# Learned estimates of DFT results (not simulated directly)

With ML-HSE, we obtain for LiNiInWO$_6$ [R3, no. 146] a predicted band gap of 4.2 eV.

With ML-HSE, we obtain for Cr$_3$Li$_5$ [P$\bar{1}$, no. 2] a predicted band gap of 0.0 eV.

Calculations on ordered Ti$_{0.2}$Hf$_{0.8}$O$_2$ [I$\bar{4}$, no. 82] with ML-HSE yield a predicted band gap of 4.8 eV.

Calculations on K$_2$Y$_4$Sn$_2$Se$_{11}$ [P4/ncc, no. 130] with ML-HSE yield a predicted band gap of 1.8 eV.